## β-(Al₀.₆₂₅Ga₀.₃₇₅)₂O₃/β-Al₀.₇₅In₀.₂₅GaO₃ heterojunction on a (010) β-Al₀.₂₅In₀.₂₅Ga₁.₅O₃ substrate
an ML model of a dielectric-dependent hybrid with spin–orbit coupling results
remark: this method failed a lab check
conduction band step from the first layer to the second layer: -0.74 eV

## YScO₃/BaZr₀.₇₅Hf₀.₂₅O₃ heterojunction on a (001) LaScO₃ substrate
an ML model of a dielectric-dependent hybrid with spin–orbit coupling results
remark: this method failed a lab check
conduction band step from the first layer to the second layer: -1.48 eV

## NaTa0.75Sb0.25O3/BiGaO3 on Na0.5Ag0.5Ta0.5Nb0.5O3(001)
an ML model of a dielectric-dependent hybrid with spin–orbit coupling results
remark: this method failed a lab check
conduction band step from the first layer to the second layer: -0.13 eV

## β-Al₁.₅In₀.₂₅Ga₀.₂₅O₃/β-Sc₂O₃ heterojunction on a (001) β-In₀.₂₅Ga₁.₇₅O₃ substrate
an ML model of a dielectric-dependent hybrid with spin–orbit coupling results
remark: this method failed a lab check
conduction band step from the first layer to the second layer: 0.44 eV